Surrogate-model predictions for real and hypothetical materials (not first-principles results).

With ML-r²SCAN+rVV10 with HSE06 band edges, we obtain for Pm-3m MgAu(110)/P63/mmc Mg3BN3(10-10) (remark: this method failed a lab check) an electron barrier of 0.93 eV.
Calculations on AlLuSeS2 in R3m, no. 160 with ML-DFT-r2SCAN yield a shear modulus of 16.9 GPa.
With ML-r²SCAN+rVV10, we obtain for NaTaO3(010) covered by NiAl(110) (remark: this method failed a lab check) a work of separation of 0.68 J/m².
With ML-r²SCAN+rVV10, we obtain for Mg2OCN2 in P63/mmc, no. 194 an estimated band gap of 4.12 eV.
With ML-DFT-r2SCAN, we obtain for the (111) C15 W2Zr surface a work function of 2.99 eV.
With ML-r²SCAN+U, we obtain for SrTaAgO6 in P2/m a bulk modulus of 91 GPa.
With ML-HSE06 + spin-orbit coupling, we obtain for the Al0.8125In0.1875As0.375Sb0.625/GaSb interface, pseudomorphic on GaSb(110) (remark: this method failed a lab check) a hole barrier from the first layer into the second of -0.53 eV.
Calculations on Ge6Pb4S9O6 in P21/m, no. 11 with ML-r²SCAN+rVV10 yield a bulk modulus of 32.3 GPa.